Machine-learning estimates, not calculations

Crystal; Theory; Remark; Result
WSi-ended W₅Si₃(110) (W5Si3 structure)–Cu(111) interface; ML-r2SCAN+rVV10; this method has passed no lab check, and failed one on pairs that react; separation work 3.85 J/m²
TbAs(100) on top of β-W(100); ML-r2SCAN+rVV10; -; ideal work of separation (W_sep) 2.67 J/m²
RuB₂(210) (ruthenium diboride structure)–CuZn(110) interface; ML-r2SCAN+rVV10; this method has passed no lab check, and failed one on pairs that react; separation work 2.94 J/m²
Ti₂GaC(10-10) on top of ZrW₂(110); ML-r2SCAN+rVV10; -; ideal work of separation (W_sep) 3.75 J/m²
WN(10-10) on top of Ti₃B₄(001); ML-r2SCAN+rVV10; -; ideal work of separation (W_sep) 3.32 J/m²
CoSi₂(110) on top of Pd(100); ML-r2SCAN+rVV10; -; ideal work of separation (W_sep) 4.32 J/m²
Pnma TiSi(110) on Cmc21 K2Se3(110); ML-r2SCAN+rVV10; this method failed a lab check: work of separation; ideal work of separation (W_sep) 1.48 J/m²
MgS(100) on top of WO₃(001); ML-r2SCAN+rVV10; -; ideal work of separation (W_sep) 0.55 J/m²
TaGe₂(0001) on top of c-BN(100); ML-r2SCAN+rVV10; this method failed a lab check: work of separation; ideal work of separation (W_sep) 2.13 J/m²
Co₂Si(100) on top of MoP(10-10); ML-r2SCAN+rVV10; -; ideal work of separation (W_sep) 4.26 J/m²
P63/mmc Nb4AlC3(0001) on Fm-3m ZrB12(111); ML-r2SCAN+rVV10; -; ideal work of separation (W_sep) 7.84 J/m²
Pm-3m VTc(100) on P3121 BaZnO2(10-12); ML-r2SCAN+rVV10; this method failed a lab check: work of separation; ideal work of separation (W_sep) 2.65 J/m²